At the ML model of a dielectric-dependent hybrid + SOC level, the interface of β-AlGaO₃ with β-(AlₓGa₁₋ₓ)₂O₃ (x = 0.375), pseudomorphic on β-In₀.₅Ga₁.₅O₃(010) (remark: this method failed a lab check) shows a valence band offset Ev(first layer) − Ev(second layer) of -0.02 eV.
According to an ML model of a dielectric-dependent hybrid + SOC, the interface of PbZrₓHf₁₋ₓO₃ (x = 0.5) with LaLuₓY₁₋ₓO₃ (x = 0.75), pseudomorphic on KTaO₃(001) (remark: this method failed a lab check) has a valence band offset Ev(first layer) − Ev(second layer) of 0.21 eV.
At the ML model of a dielectric-dependent hybrid + SOC level, the interface of lead titanate with BaₓCa₁₋ₓHfO₃ (x = 0.5), pseudomorphic on NaNbO₃(001) (remark: this method failed a lab check) shows a valence band offset Ev(first layer) − Ev(second layer) of 1.50 eV.
According to an ML model of a dielectric-dependent hybrid + SOC, the interface of strontium stannate with KNbₓSb₁₋ₓO₃ (x = 0.5), pseudomorphic on KNb₀.₅Sb₀.₅O₃(001) (remark: this method failed a lab check) has a valence band offset Ev(first layer) − Ev(second layer) of -0.23 eV.
At the ML model of a dielectric-dependent hybrid + SOC level, KNb0.5Sb0.5O3/NaNbO3 on PrScO3(001) (remark: this method failed a lab check) shows a valence band offset Ev(first layer) − Ev(second layer) of -0.37 eV.
At the ML model of a dielectric-dependent hybrid + SOC level, the interface of β-(AlₓGa₁₋ₓ)₂O₃ (x = 0.375) with β-(AlₓIn₁₋ₓ)₂O₃ (x = 0.75), pseudomorphic on β-Al₀.₂₅In₀.₂₅Ga₁.₅O₃(001) (remark: this method failed a lab check) shows a valence band offset Ev(first layer) − Ev(second layer) of 0.25 eV.
At the ML model of a dielectric-dependent hybrid + SOC level, the interface of SrₓPb₁₋ₓZrO₃ (x = 0.5) with calcium hafnate, pseudomorphic on GdScO₃(001) (remark: this method failed a lab check) shows a valence band offset Ev(first layer) − Ev(second layer) of 1.29 eV.
At the ML model of a dielectric-dependent hybrid + SOC level, the interface of BaₓSr₁₋ₓHfO₃ (x = 0.5) with LaAlₓIn₁₋ₓO₃ (x = 0.5), pseudomorphic on LaScO₃(001) (remark: this method failed a lab check) shows a valence band offset Ev(first layer) − Ev(second layer) of -0.41 eV.
At the ML model of a dielectric-dependent hybrid + SOC level, the interface of PbHfₓSn₁₋ₓO₃ (x = 0.75) with LaGaₓY₁₋ₓO₃ (x = 0.25), pseudomorphic on SrZr₀.₂₅Ti₀.₇₅O₃(001) (remark: this method failed a lab check) shows a valence band offset Ev(first layer) − Ev(second layer) of 0.68 eV.
At the ML model of a dielectric-dependent hybrid + SOC level, SrZr0.25Hf0.75O3/BiScO3 on SrTiO3(001) (remark: this method failed a lab check) shows a valence band offset Ev(first layer) − Ev(second layer) of -1.39 eV.
At the ML model of a dielectric-dependent hybrid + SOC level, Ba0.5Pb0.5ZrO3/SrHf0.75Ti0.25O3 on PrScO3(001) (remark: this method failed a lab check) shows a valence band offset Ev(first layer) − Ev(second layer) of 0.89 eV.
At the ML model of a dielectric-dependent hybrid + SOC level, the interface of β-(AlₓGa₁₋ₓ)₂O₃ (x = 0.125) with β-Al₀.₇₅In₀.₅Ga₀.₇₅O₃, pseudomorphic on β-Al₀.₅In₀.₅GaO₃(001) (remark: this method failed a lab check) shows a valence band offset Ev(first layer) − Ev(second layer) of 0.02 eV.
According to an ML model of a dielectric-dependent hybrid + SOC, the interface of β-(AlₓIn₁₋ₓ)₂O₃ (x = 0.75) with β-AlₓIn₁₋ₓGaO₃ (x = 0.5), pseudomorphic on β-Ga₂O₃(−201) (remark: this method failed a lab check) has a valence band offset Ev(first layer) − Ev(second layer) of -0.47 eV.
According to an ML model of a dielectric-dependent hybrid + SOC, SrSnO3/BiInO3 on LaAl0.5Ga0.5O3(001) (remark: this method failed a lab check) has a valence band offset Ev(first layer) − Ev(second layer) of -1.65 eV.
According to an ML model of a dielectric-dependent hybrid + SOC, β-Al0.25In0.5Ga1.25O3/β-Al1.25In0.5Ga0.25O3 on β-Ga2O3(001) (remark: this method failed a lab check) has a valence band offset Ev(first layer) − Ev(second layer) of 0.31 eV.
At the ML model of a dielectric-dependent hybrid + SOC level, the interface of Ba₀.₅Sr₀.₅Ti₀.₅Ge₀.₅O₃ with YₓBi₁₋ₓGaO₃ (x = 0.5), pseudomorphic on SrTiO₃(001) (remark: this method failed a lab check) shows a valence band offset Ev(first layer) − Ev(second layer) of -0.92 eV.
At the ML model of a dielectric-dependent hybrid + SOC level, the interface of β-AlₓIn₁₋ₓGaO₃ (x = 0.75) with β-AlGaO₃, pseudomorphic on β-AlGaO₃(001) (remark: this method failed a lab check) shows a valence band offset Ev(first layer) − Ev(second layer) of 0.15 eV.
According to an ML model of a dielectric-dependent hybrid + SOC, the interface of BiLuO₃ with calcium stannate, pseudomorphic on CaZrO₃(001) (remark: this method failed a lab check) has a valence band offset Ev(first layer) − Ev(second layer) of 1.80 eV.
At the ML model of a dielectric-dependent hybrid + SOC level, the interface of CaₓPb₁₋ₓZrO₃ (x = 0.5) with yttrium scandate, pseudomorphic on PbSnO₃(001) (remark: this method failed a lab check) shows a valence band offset Ev(first layer) − Ev(second layer) of 0.90 eV.
According to an ML model of a dielectric-dependent hybrid + SOC, the interface of β-(InₓGa₁₋ₓ)₂O₃ (x = 0.125) with β-Al₁.₂₅In₀.₂₅Ga₀.₅O₃, pseudomorphic on β-Al₀.₇₅Ga₁.₂₅O₃(001) (remark: this method failed a lab check) has a valence band offset Ev(first layer) − Ev(second layer) of 0.25 eV.
At the ML model of a dielectric-dependent hybrid + SOC level, the interface of BaHfₓGe₁₋ₓO₃ (x = 0.25) with lead hafnate, pseudomorphic on Ba₀.₅Pb₀.₅SnO₃(001) (remark: this method failed a lab check) shows a valence band offset Ev(first layer) − Ev(second layer) of -0.77 eV.
According to an ML model of a dielectric-dependent hybrid + SOC, the interface of NaₓAg₁₋ₓSbO₃ (x = 0.5) with strontium stannate, pseudomorphic on KNbO₃(001) (remark: this method failed a lab check) has a valence band offset Ev(first layer) − Ev(second layer) of 1.26 eV.
According to an ML model of a dielectric-dependent hybrid + SOC, the interface of potassium niobate with BaₓPb₁₋ₓHfO₃ (x = 0.5), pseudomorphic on NdScO₃(001) (remark: this method failed a lab check) has a valence band offset Ev(first layer) − Ev(second layer) of -0.49 eV.
According to an ML model of a dielectric-dependent hybrid + SOC, the interface of β-Al₁.₂₅In₀.₂₅Ga₀.₅O₃ with β-AlInₓGa₁₋ₓO₃ (x = 0.25), pseudomorphic on β-Ga₂O₃(−201) (remark: this method failed a lab check) has a valence band offset Ev(first layer) − Ev(second layer) of -0.07 eV.